Estimates from a network trained on simulations for materials that may not exist (not simulated directly)

| Formula | Space group | System | Functional | Remark | Result |
|---|---|---|---|---|---|
| CrV4As2O17 | R3 | - | ML-r2SCAN+U | - | bulk modulus 56 GPa |
| type-II clathrate Na3Si17 | - | - | ML-DFT-r2SCAN | - | room-temperature resistivity 55 μΩ·cm |
| CoMnTa2 | Fm-3m | neutral Mn vacancy, under manganese-rich conditions | ML-DFT-r2SCAN | - | ΔE_f 2.00 eV |
| Bi8Al31IrAs24 | P1 | - | ML-DFT-HSE06 | - | estimated electronic band gap 0.77 eV |
| Ni2In3 contact to InP(110) | - | - | ML-r2SCAN with HSE06 band edges | this method failed a lab check | Schottky barrier height for electrons 0.39 eV |
| AlZn3 | Pm-3n | (310)-oriented surface | ML-DFT-r2SCAN | - | γ_surf 0.73 J m⁻² |
| a-(SiO2)0.439(Ta2O5)0.2(SrO)0.271(Al2O3)0.09 | - | - | ML-r2SCAN+rVV10 | a learned potential made the glass | formation energy per atom -3.12 eV per atom |
| Nb2CdBa3O9 | P-3m1 | (01-13)-oriented surface | ML-DFT-r2SCAN | - | γ_surf 1.01 J m⁻² |
| Sn3Mg2ZnAu4 | P3m1 | - | ML-DFT-r2SCAN | - | ω_p 5.94 eV |
| I-42d ZnGeP2(110)/I4/mmm TaNi2(112) junction | - | - | ML-r2SCAN+rVV10 | this method failed a lab check | work of separation per unit area 3.14 J m⁻² |
| junction between In0.25Al0.375Ga0.375As and In0.0625Al0.1875Ga0.75As0.375P0.0625Sb0.5625 grown on InP(110) | - | - | ML-HSE06 + SOC | this method failed a lab check | conduction-band edge of the second layer above that of the first layer 0.35 eV |
| RuGa contact to AlGaN2(000-1) | - | - | ML-r2SCAN with HSE06 band edges | this method failed a lab check | Schottky barrier height for electrons 2.40 eV |
| CdLi2SiSe2S2 | C2 | Tm-for-Cd substitution | ML-r2SCAN with HSE06 band edges | further charges may be stable; 4f levels left out | donor level (1+/0) above E_v 2.94 eV |
| Ba2Pt6NbAs | R-3m | - | ML-DFT-r2SCAN | - | ΔE_f -0.79 eV per atom |
| SnGaTi4 | C2/m | - | ML-DFT-r2SCAN | - | rigidity modulus 71 GPa |
| Ta2MgSr3O9 | P-3m1 | F-for-O substitution | ML-r2SCAN with HSE06 band edges | further charges may be stable | donor level (1+/0) above E_v 4.59 eV |
| MnCo2Ge2O8 | C222 | - | ML-r2SCAN+U and HSE06 | - | ε(0) 9.8 |
| Y5Sn3Ge | I-42m | - | ML-DFT-r2SCAN | - | orientation-averaged linear expansion coefficient α(300 K) 12.1 10⁻⁶/K |
| 1L-ZrSe2 contacted by V(110) | - | - | ML-r2SCAN+rVV10 | - | rigid work of separation 2.51 J m⁻² |
| YMgGaGe2 | P3m1 | - | ML-DFT-r2SCAN | - | rigidity modulus 45.5 GPa |
| junction between Ga0.5Al0.5Sb and Ga0.8125Al0.1875Sb grown on InAs(001) | - | - | ML-HSE06 + SOC | this method failed a lab check | valence-band edge of the first layer above that of the second layer -0.14 eV |
| 1L-MoS2 contacted by W(110) | - | - | ML-r2SCAN+rVV10 | - | rigid work of separation 1.91 J m⁻² |
| Mn4C3 | R-3m | - | ML-DFT-r2SCAN | - | room-temperature resistivity 48 μΩ·cm |
| Tl2MoO6 | P21/c | - | ML-r2SCAN and r2SCAN+rVV10 | - | electronic contribution to the dielectric constant 6.50 |
| HgGa4P4Se | R3m | O on P's site | ML-r2SCAN with HSE06 band edges | further charges may be stable | acceptor level (0/1-) above E_v 0.94 eV |
| 1L-h-BN contacted by IrTe2 | - | - | ML-r2SCAN+rVV10 with HSE06 band edges | this method failed a lab check | Schottky barrier height for electrons 3.79 eV |
| CuDyOSe | P4/nmm | - | ML-r2SCAN+rVV10 | - | rigidity modulus 42.2 GPa |
| Fe3TiY2Ge4 | P-4m2 | - | ML-DFT-r2SCAN | - | ΔE_f -0.52 eV per atom |
| Rb4BeAl3Ti3O16As | P1 | - | ML-DFT-r2SCAN | - | ΔE_f -2.80 eV per atom |
| junction between In0.125Al0.875As0.375P0.625 and GaP0.8125As0.1875 grown on In0.3125Ga0.6875As(001) | - | - | ML-HSE06 + SOC | this method failed a lab check | valence-band edge of the first layer above that of the second layer -0.49 eV |
| a-Ge26Te35Se39 (at.%) | - | - | ML-r2SCAN+rVV10 | a learned potential made the glass | formation energy per atom -0.07 eV per atom |
| 1L-ZrS3 contacted by Ag(110) | - | - | ML-r2SCAN+rVV10 | - | rigid work of separation 0.76 J m⁻² |